Read every value below as a machine-learned estimate of what the stated method would give, not as a calculation or measurement. Some random noise has been added.

Question: For the Na_i defect and Na on the Si sublattice in adjacent positions in the Si lattice (remark: all defects neutral), what is the defect-pair binding energy in estimated HSE06? Answer: about 2.1 eV.
The estimated r2SCAN+rVV10 result for the relaxed separation work of the Cu(111)/tugarinovite-type MoO2(010) interface after the addition of 13.7 Cl atoms per square nanometre (remark: this method has passed no lab check, and failed one on pairs that react) is about 1.28 J/m².
The short answer is that the estimated r2SCAN relaxed work of separation (impurity left on the energetically preferred surface) for Sn(100) deposited over 3.5 atoms/nm² of B on Al-ended 211 MAX-type V2AlC(0001) (remark: not checked against measurements) is 1.2 J/m².
With the estimated HSE06 functional, the neutral-pair binding energy for the nearest-neighbour pair of the Ag interstitial and one Be atom in place of a host Ge atom in SiGe (F-43m) works out to 1.3 eV.
